{"formula": "film of Co2Si(100) on Mo2GaC(0001)", "xc": "ML-r²SCAN+rVV10", "remark": "this method failed a lab check", "work of separation [J/m²]": 5.39}